Predictions of a model fitted to DFT for possibly hypothetical materials:

ML-r2SCAN, quasi-harmonic to first order gives Mg3Ta6O11 [P-3m1] a r²SCAN orientation-averaged coefficient of linear thermal expansion at 300 K of 5.2 ×10⁻⁶ K⁻¹. ML-r2SCAN+rVV10 with HSE06 band edges gives an iodine atom occupying a tellurium lattice site in monoclinic Ag2CdGeTe3Se [Cm, No. 8] (at the allowed chemical potentials that minimize its formation energy) (remark: further charges may be stable) a defect formation energy at mid-gap of 1.01 eV. ML-r2SCAN+rVV10 predicts that tetragonal SnO2(101)/cubic Ge(100) (remark: this method failed a lab check) has a W_sep of 1.72 J/m^2. ML-r2SCAN+rVV10 with HSE06 band edges gives tetragonal CuAl2(101) on an orthorhombic AlGaN2(100) [wurtzite (11-20)] substrate (remark: this method failed a lab check) an n-type Schottky barrier of 1.78 eV. ML-r2SCAN+rVV10 gives amorphous La80Li20 oxide (remark: a learned potential made the glass) a mass density ρm of 5.88 g/cc. ML-r2SCAN+rVV10 gives monoclinic SbSF3 [P2_1/c, No. 14] (remark: without LO-TO splitting) a maximum zone-center phonon frequency (no LO-TO splitting) of 643 cm⁻¹. ML-r2SCAN+rVV10 predicts that hexagonal AgNbS2 [P-6m2, No. 187] has a plasma frequency ωp of 0.99 eV. an ML model of a dielectric-dependent hybrid + spin-orbit coupling gives KTaO3/AgNbO3 on La0.5Bi0.5Al0.75Sc0.25O3(001) (remark: this method failed a lab check) a valence band lineup (KTaO3 measured from AgNbO3) of -1.23 eV. ML-DFT (r2SCAN) gives orthorhombic TiFe15P64 [Pmc2_1, No. 26] a bulk modulus B0 of 139 GPa. ML-r2SCAN+rVV10 predicts that the K(110)/C-terminated WC(0001) interface (remark: this method failed a lab check) has a W_sep of 1.86 J/m^2. ML-DD-RSH-CAM predicts that a nitrogen atom occupying an oxygen lattice site in orthorhombic magnesium telluromolybdate [P2_12_12, No. 18] (remark: further charges may be stable) has a transition level ε(0/1-) measured from the VBM of 2.06 eV. ML-r2SCAN+U gives monoclinic Fe3Mo3Cl2O9F4 [P2_1, No. 4] a modulus of elasticity in shear of 27.6 GPa. ML-HSE06 + spin-orbit coupling predicts that the interface of CdSe with In0.3125Ga0.6875As0.4375Sb0.5625, pseudomorphic on GaSb(001) (remark: this method failed a lab check) has a valence band lineup (CdSe measured from In0.3125Ga0.6875As0.4375Sb0.5625) of -1.24 eV. ML-DFT (r2SCAN) gives orthorhombic ordered In1.5Ga0.5O3 [Cmc2_1, No. 36] a total (electronic + ionic) dielectric constant of 13.9. ML-DFT (r2SCAN) gives cubic Sr2P7Br(1 0 0) [P2_13, No. 198] a surface energy of 0.30 J/m^2. ML-DFT (r2SCAN) predicts that triclinic RbSiAsH6C2Se2 [P1, No. 1] (remark: without LO-TO splitting) has a maximum zone-center phonon frequency (no LO-TO splitting) of 3139 cm⁻¹. ML-HSE06 + spin-orbit coupling gives the interface of GaAsSb (31.25% Sb) with GaAsSb (50% Sb), pseudomorphic on AlAs(001) (remark: this method failed a lab check) a valence band lineup (GaAs0.6875Sb0.3125 measured from GaAs0.5Sb0.5) of -0.17 eV. ML-r2SCAN with HSE06 band edges gives Si on B's site in Sr6CaZr(BO3)6 [R-3] (in the growth that favours it most) (remark: further charges may be stable) a defect formation energy at mid-gap of 0.27 eV. ML-r2SCAN with HSE06 band edges predicts that Li on Cd's site in CdSiO3 [Pbca] (remark: further charges may be stable) has a transition level ε(0/1-) measured from the VBM of 1.50 eV. ML-r2SCAN+rVV10 predicts that triclinic C20H24Cl6Sn2 [P-1, No. 2] has an estimated band gap Eg of 3.06 eV. ML-r2SCAN with HSE06 band edges predicts that RuO2 on AlN(0001) (remark: this method failed a lab check) has an n-type Schottky barrier of 3.88 eV. ML-r2SCAN with HSE06 band edges predicts that scandium on the manganese site in rhombohedral Rb3MnSc3S8 [R-3m, No. 166] (remark: further charges may be stable) has a transition level ε(0/1-) measured from the VBM of 0.30 eV. ML-DFT (r2SCAN) gives orthorhombic Ta5Ru6Pd [Immm, No. 71] a plasma frequency ωp of 2.76 eV. ML-DFT (r2SCAN) predicts that tetragonal HfNiRhGe [I-4m2, No. 119] has a plasma frequency ωp of 1.86 eV. ML-r2SCAN+rVV10 predicts that trigonal Li2SeBr6(2-1-11) [P-31m, No. 162] has an ionization potential of 6.91 eV. ML-DFT (r2SCAN) predicts that Ba5Rb2O5(O2)2 [P-1] has a total (electronic + ionic) dielectric constant of 20.2. ML-r2SCAN+rVV10 predicts that cubic Rh(111)/tetragonal ZnSnP2(101) (remark: this method failed a lab check) has a W_sep of 2.95 J/m^2. ML-r2SCAN+rVV10 predicts that orthorhombic Sb2Mg10Te7(0 1 0) [Imm2, No. 44] has a surface energy of 0.46 J/m^2. ML-r2SCAN with HSE06 band edges gives Li on Be's site in Cd3BeS4 [P-43m] (in the growth that favours it most) (remark: further charges may be stable) a defect formation energy at mid-gap of 0.09 eV. ML-BEEF-vdW, on RPBE's structures predicts that trigonal Ti2AuZn(01-13) [P-3m1, No. 164] has a ΔE_OH* (BEEF-vdW) of -1.89 eV. ML-r2SCAN+rVV10 with HSE06 band edges gives a fluorine atom occupying a selenium lattice site in orthorhombic K3NbSe4 [Pnma, No. 62] (remark: further charges may be stable) a transition level ε(0/1-) measured from the VBM of 2.58 eV. ML-r2SCAN+rVV10 predicts that PdBi2/ML WS2 has a work of separation without relaxation of 0.34 J/m^2.